Learned estimates of DFT results for materials that may not exist.

Ga₉Zn₂Sr₃ (Immm) | ML-DFT-r2SCAN | interband ε2 (1.25 eV) 33
ZrCeBa₂O₆ (P2₁/c) | ML-r2SCAN+SOC | conduction spin splitting 0 meV